* F-43m gallium antimonide (110)/F-43m gallium arsenide (110) heterostructure: ML-r2SCAN+rVV10 with HSE06 band edges ΔE$_v$ (GaSb relative to GaAs) 0.40 eV
* R-3 CrBr3(0001) on F-43m SiC(100): ML-r2SCAN+rVV10 with HSE06 band edges ΔE$_v$ (CrBr$_3$ relative to SiC) -0.67 eV